Neither calculated nor measured, every value below is a machine-learned model's estimate of what the named method would find. Some random noise has been added.

The ML-HSE06 result for the association energy (energy released on pairing, with all species neutral) of the nearest-neighbour configuration of a single Ru atom replacing Al and C occupying one O site in Al2O3 (C2/m) is 2.07 eV.
If you need the defect binding energy (pair and separate parts all uncharged, positive means bound) for a complex of an added Zr atom on top of the layer and an added H atom on top of the layer at nearest-neighbour separation in monolayer WSe2, ML-HSE06 gives about 1.50 eV.
Evaluating the defect binding energy (pair and separate parts all uncharged, positive means bound) for Ga2O3 (C2/m) with one Pt atom in place of a host Ga atom sitting right next to Na at a site normally held by Ga with ML-HSE06 gives 1.7 eV.
Checked the ML-HSE06 pair binding strength (energy by which the neutral pair lies below its separate neutral constituents) for a pair of adjacent defects in monolayer WS2 comprising an added W atom on top of the layer and a single Bi atom replacing S and got 1.52 eV.
According to ML-HSE06, the binding energy (neutral pair relative to its separate neutral parts, positive if bound) for Ca on the Sn sublattice directly beside Bi occupying one O site in rutile SnO2 equals about 3.8 eV.
What does ML-HSE06 give for the binding energy (energy released when two neutral defects form a neutral pair) of the 1NN complex of one Cr atom in place of a host Zr atom with one S atom in place of a host O atom in monoclinic ZrO2? about 1.95 eV.
For reference, the ML-HSE06 binding energy (neutral pair relative to its separate neutral parts, positive if bound) for the first-neighbour pair formed by B at a site normally held by Si and interstitial Cu in Si2N2O (Cmc21) is 5.30 eV.
ML-HSE06 | wurtzite GaN containing the N monovacancy and Sb on the N sublattice as nearest neighbours | pairing energy (isolated neutral defects minus neutral pair, positive if bound) | 1.4 eV
For the Hf-on-Mo substitution next to a single Zr atom replacing Mo in monolayer MoS2 (remark: all defects neutral), the ML-HSE06 defect-pair binding energy is about 0.9 eV.
